Machine-learning estimates, not calculations

We ran surrogate r2SCAN+rVV10 on TaNi<sub>2</sub>(001)/NbAs(101) and found that its work of separation is 3.61 J m⁻².
When TmTl(111)/MoSi<sub>2</sub>(001) is calculated with surrogate r2SCAN+rVV10, the work of separation is 2.61 J m⁻².
We ran surrogate r2SCAN+rVV10 on Al(111)/TaNi<sub>2</sub>(112) and found that its work of separation is 4.46 J m⁻².
When Ta<sub>4</sub>N<sub>5</sub>(001)/CaTe(100) is calculated with surrogate r2SCAN+rVV10 (remark: this method failed a lab check: work of separation), the work of separation is 0.86 J m⁻².